Machine-learning estimates.

Formula & Method & Gibbs free energy of grain boundary segregation [eV] \\
\hline
Cu host with H solute at T = 900 K & ML-DFT (r2SCAN) & -0.19 \\